Estimates, from a fitted model

Columns: ML-estimated average atomic volume [Å³/atom]; ML-estimated thermal conductivity [W m⁻¹ K⁻¹]; ML-estimated Debye characteristic temperature [K]
Al2 Cs1 O16 V5: 15.12, 2.91, 410
B4 F3 K1 Mn1 O6: 11.79, 2.77, 460
I1 La1 Se1: 34.1, 0.97, 170
As13 Ir3: 18.75, 11.1, 360
Ge1 P5 Y2: 19.89, 3.88, 380
F2 H7 N1 O3 P1 Zn1: 9.39, 0.94, 350
Sr3In2Cu2Ge4Pd4: 20.2, 16.0, 240
FeH4(IS)2: 19.60, 1.60, 180
Na1 Nb4 O12 Tb1: 12.13, 1.55, 460
Ca3 Cl2 S2: 24.8, 3.33, 340
AlH6CPO5F (P-1): 9.01, 1.64, 450
CdCu2IrF10: 12.94, 1.28, 250
Ba2 F2 Mg1 O2: 16.52, 1.82, 340
Fe4 Ge6 Mg5 Mn12 Ti5 (P4/mmm, no. 123): 14.54, 4.25, 410
Sm1 Sn6 V6 (P6/mmm, no. 191): 18.69, 3.37, 390
NaCeH2CS2O7: 12.42, 1.75, 360
Ru31Si12: 13.12, 14.1, 430
SiC18FeF15: 13.70, 2.51, 240
Mn3In0.2Ga0.8N0.89: 12.26, 6.8, 410
Gd1 Li1 O6 Si2: 11.56, 3.23, 520
PtSe6Br2: 26.7, 1.58, 160
Ta0.93Mo0.07C: 10.99, 36.9, 590
Eu3 Ru1: 33.4, 2.63, 130
H4 S5: 16.58, 1.88, 210
YbAgSb5: 27.4, 9.2, 190
Dy1 H4 O9 P2 Rb1: 12.18, 1.10, 340
Mn3 O38 Sr1 Ti18: 10.99, 2.94, 620
MgCuSe2O6: 13.03, 2.62, 360
Eu1 Pt1 Tl2: 24.4, 16.1, 150
Fe0.03Al0.97BiSCl4: 28.2, 0.63, 160
Na2 Te3: 32.0, 0.87, 150
Ca2Se0.02Mn0.98AlO5: 11.92, 4.37, 550